Machine-learning estimates, not calculations

According to surrogate r²SCAN+rVV10, Tc(101̄1) grown on Tb(101̄0) has a W_sep of 3.91 J m⁻².

At the surrogate r²SCAN+rVV10 level, SrTl(110) grown on Cu(110) shows a W_sep of 2.07 J m⁻².

According to surrogate r²SCAN+rVV10, Sc₃InN(110) grown on TiC(100) has a W_sep of 1.89 J m⁻².

According to surrogate r²SCAN+rVV10, YMg(100) grown on TiSi₂(111) (Fddd) has a W_sep of 3.08 J m⁻².

At the surrogate r²SCAN+rVV10 level, Fm-3m HfB12(110) on Pm-3m LiTl(100) shows a W_sep of 2.62 J m⁻².

At the surrogate r²SCAN+rVV10 level, Fe(110) grown on Sb(0001) shows a W_sep of 1.72 J m⁻².

At the surrogate r²SCAN+rVV10 level, perovskite CaSnO₃(001) grown on CaP(101̄0) shows a W_sep of 1.79 J m⁻².

At the surrogate r²SCAN+rVV10 level, tetragonal HfO₂(100) grown on Sr₃BiN(100) shows a W_sep of 1.49 J m⁻².

At the surrogate r²SCAN+rVV10 level, Al(111) grown on Co₂Si(001) shows a W_sep of 3.68 J m⁻².

According to surrogate r²SCAN+rVV10, Cmmm BiTi8O7(010) on P-3m1 SrMg2As2(0001) (remark: this method failed a lab check: work of separation) has a W_sep of 1.04 J m⁻².

According to surrogate r²SCAN+rVV10, LiTl(110) grown on Ag₂GeO₃(001) (remark: this method failed a lab check: work of separation) has a W_sep of 2.09 J m⁻².

According to surrogate r²SCAN+rVV10, LaMg₃(110) grown on Bi(011̄2) has a W_sep of 1.5 J m⁻².

At the surrogate r²SCAN+rVV10 level, LuIr₂(100) grown on Sm₂O₂S(011̄1) (remark: this method failed a lab check: work of separation) shows a W_sep of 1.55 J m⁻².

At the surrogate r²SCAN+rVV10 level, MgTi₂O₅(110) grown on Y₂Ti₂O₇(100) shows a W_sep of 1.23 J m⁻².

According to surrogate r²SCAN+rVV10, AgAlS₂(101) grown on ZnSe(110) has a W_sep of 0.43 J m⁻².

According to surrogate r²SCAN+rVV10, rhombohedral GeTe(112̄0) grown on ferroelectric orthorhombic ZrO₂(110) has a W_sep of 0.79 J m⁻².